Machine-learning estimates, not calculations

| compound | space group | case | functional | remark | result |
|---|---|---|---|---|---|
| quartz-type GeO2 | - | P_Ge-S_O pair | surrogate HSE06 | shallow levels aren't counted | transition level above valence band (+3/+1) 0.73 eV |
| beta-Si3N4 | - | nearest-neighbor pair of interstitial Be and substitutional Li on the Si sublattice | ML-HSE06 | shallow levels aren't counted | -2/-3 thermodynamic level (from VBM) 5.23 eV |
| wurtzite GaN | - | first-neighbour pair formed by Hf substituting for Ga and one Na atom in an interstitial position | ML-estimated HSE06 | - | binding energy (positive if they attract) (between neutral defects) -0.38 eV |
| monoclinic HfO2 | - | 1NN complex of one Ba atom in place of a host Hf atom with the Hf monovacancy | ML-HSE06 | shallow levels aren't counted | -2/-4 thermodynamic level below the CBM 3.29 eV |
| rutile (TiO2) | - | Ga_Ti-N_i complex | ML-predicted HSE06 | - | binding energy, neutral complex from neutral partners 1.81 eV |
| silicon | - | V_Si defect and one Al atom in place of a host Si atom on neighbouring sites | ML-predicted HSE06 | - | binding energy at E_F = the valence band's top 1.73 eV |
| 4H-SiC | P63mc | Mg_C-O_Si pair | surrogate HSE06 | shallow levels aren't counted | E(+1/0) − E_VBM 0.86 eV |
| α-Al2O3 | R-3c | complex of S on the O site and substitutional Ti on the Al sublattice | ML-estimated HSE06 | - | neutral binding energy 0.26 eV |